Cd0.79Mg0.21O has an ML-estimated volume per atom of approximately 11.25 Å³.
Mg2TaN3 [Cmc21, no. 36] features an ML-estimated index of refraction of 2.22.